Predictions of a model fitted to DFT for materials that may not exist (not first-principles results):

Q: What does ML-r2SCAN+rVV10 with HSE06 band edges give for Sb on Rb's site in Rb3Li3Sb2 in R-3m (remark: further charges may be stable)?
A: The E(+/0) - E_VBM is 0.44 eV.

Task: estimate the ML-r2SCAN+rVV10 with HSE06 band edges result for a sulfur atom occupying a selenium lattice site in CaSe in Fm-3m, no. 225 (remark: further charges may be stable).
Answer: E(+/0) - E_VBM 0.01 eV

Q: What does ML-r2SCAN+rVV10 with HSE06 band edges give for a cadmium atom occupying a silver lattice site in InMg2AgSe4 in I-42m, no. 121 (remark: further charges may be stable)?
A: The E(+/0) - E_VBM is 2.17 eV.

Q: What does ML-r2SCAN with HSE06 band edges give for interstitial sulfur in GaMgS2 in I-42d, no. 122 (remark: further charges may be stable)?
A: The E(+/0) - E_VBM is 0.42 eV.

Task: estimate the ML-DD-RSH-CAM result for a fluorine atom occupying an oxygen lattice site in Ca4LaO10B3 in Cm, no. 8 (remark: further charges may be stable).
Answer: E(+/0) - E_VBM 6.90 eV

Task: estimate the ML-DD-RSH-CAM result for N on O's site in Pb(OH)Cl in C2/m (remark: further charges may be stable).
Answer: E(+/0) - E_VBM 1.66 eV

Task: estimate the ML-hybrid DFT (HSE06) result for a chlorine atom occupying an oxygen lattice site in NbBiO4 in P-1, no. 2 (remark: further charges may be stable).
Answer: E(+/0) - E_VBM 3.19 eV

Q: What does ML-r2SCAN with HSE06 band edges give for a nitrogen atom occupying an oxygen lattice site in GaAsO4·H2O in P-1, no. 2 (remark: further charges may be stable)?
A: The E(+/0) - E_VBM is 1.43 eV.

Q: What does ML-hybrid DFT (HSE06) give for hydrogen in an interstitial position in CuPAsS in R3m, no. 160 (remark: further charges may be stable)?
A: The E(+/0) - E_VBM is 0.50 eV.

Q: What does ML-r2SCAN with HSE06 band edges give for interstitial oxygen in α-Tb2Si2O7 (remark: further charges may be stable; 4f levels left out)?
A: The E(+/0) - E_VBM is 1.20 eV.

Q: What does ML-hybrid DFT (HSE06) give for an iridium atom occupying a titanium lattice site in pyrochlore Ti2Tm2O7 (remark: further charges may be stable; 4f levels left out)?
A: The E(+/0) - E_VBM is 1.63 eV.

Task: estimate the ML-r2SCAN with HSE06 band edges result for a samarium atom occupying a calcium lattice site in Ca3B2N4 in Pnnm, no. 58 (remark: further charges may be stable; 4f levels left out).
Answer: E(+/0) - E_VBM 3.23 eV

Q: What does ML-r2SCAN+rVV10 with HSE06 band edges give for Cl on O's site in As2O5 in Pnma (remark: further charges may be stable)?
A: The E(+/0) - E_VBM is 3.38 eV.

Task: estimate the ML-hybrid DFT (HSE06) result for a lanthanum atom occupying a barium lattice site in NbGaBa2O6 in Fm-3m, no. 225 (remark: further charges may be stable).
Answer: E(+/0) - E_VBM 4.21 eV

Task: estimate the ML-r2SCAN with HSE06 band edges result for a platinum atom occupying a gallium lattice site in Ga3Fe in P42/mnm, no. 136 (remark: further charges may be stable).
Answer: E(+/0) - E_VBM 0.50 eV

Task: estimate the ML-hybrid DFT (HSE06) result for a selenium atom occupying a phosphorus lattice site in Sr5GeP2 in P212121, no. 19 (remark: further charges may be stable).
Answer: E(+/0) - E_VBM 1.00 eV

Q: What does ML-r2SCAN+rVV10 with HSE06 band edges give for an iodine atom occupying a selenium lattice site in As2SeS2 in P21/c, no. 14 (remark: further charges may be stable)?
A: The E(+/0) - E_VBM is 1.35 eV.

Task: estimate the ML-hybrid DFT (HSE06) result for a silicon atom occupying a vanadium lattice site in VLaO4 in I41/amd, no. 141 (remark: further charges may be stable).
Answer: E(+/0) - E_VBM 0.45 eV

Q: What does ML-DD-RSH-CAM give for S on Mg's site in CaMgS2 in Cm (remark: further charges may be stable)?
A: The E(+/0) - E_VBM is 1.36 eV.

Task: estimate the ML-hybrid DFT (HSE06) result for F vacancy in BiIrF6 in R-3 (remark: further charges may be stable).
Answer: E(+/0) - E_VBM 0.78 eV

Task: estimate the ML-r2SCAN with HSE06 band edges result for the sulfur vacancy in LuBeLa3S7 in P63, no. 173 (remark: further charges may be stable).
Answer: E(+/0) - E_VBM 2.62 eV

Task: estimate the ML-r2SCAN with HSE06 band edges result for the oxygen vacancy in BaSrC2O6 in P321, no. 150 (remark: further charges may be stable).
Answer: E(+/0) - E_VBM 2.37 eV

Q: What does ML-r2SCAN with HSE06 band edges give for an oxygen atom occupying a nitrogen lattice site in Mg3N2 in Ia-3, no. 206 (remark: further charges may be stable)?
A: The E(+/0) - E_VBM is 2.71 eV.

Task: estimate the ML-hybrid DFT (HSE06) result for Nb on Ti's site in K2TiO3 in Cmcm (remark: further charges may be stable).
Answer: E(+/0) - E_VBM 4.00 eV

Q: What does ML-DD-RSH-CAM give for O on Sb's site in Sm3SbO3 in C2/m (remark: further charges may be stable; 4f levels left out)?
A: The E(+/0) - E_VBM is 0.35 eV.

Task: estimate the ML-r2SCAN+rVV10 with HSE06 band edges result for antisite sulfur on the tin sublattice in SnPt2S6 in C2/m, no. 12 (remark: further charges may be stable).
Answer: E(+/0) - E_VBM 0.40 eV

Q: What does ML-r2SCAN with HSE06 band edges give for a strontium atom occupying a calcium lattice site in CaS2C2N2 in C2/c, no. 15 (remark: further charges may be stable)?
A: The E(+/0) - E_VBM is 0.33 eV.

Q: What does ML-r2SCAN+rVV10 with HSE06 band edges give for O on As's site in MgBeSn2As4 in I-4 (remark: further charges may be stable)?
A: The E(+/0) - E_VBM is 0.19 eV.

Task: estimate the ML-hybrid DFT (HSE06) result for an arsenic atom occupying a germanium lattice site in Cu2CaGeS4 in P3221, no. 154 (remark: further charges may be stable).
Answer: E(+/0) - E_VBM 1.22 eV

Q: What does ML-hybrid DFT (HSE06) give for the oxygen vacancy in GaLu3O6 in Cmc21, no. 36 (remark: further charges may be stable)?
A: The E(+/0) - E_VBM is 3.96 eV.

Task: estimate the ML-DD-RSH-CAM result for hydrogen in an interstitial position in Sn2ZnO5 in Cmcm, no. 63 (remark: further charges may be stable).
Answer: E(+/0) - E_VBM 4.26 eV

Task: estimate the ML-DD-RSH-CAM result for an aluminum atom occupying a magnesium lattice site in MgCu2SiS4 in Pmn21, no. 31 (remark: further charges may be stable).
Answer: E(+/0) - E_VBM 3.09 eV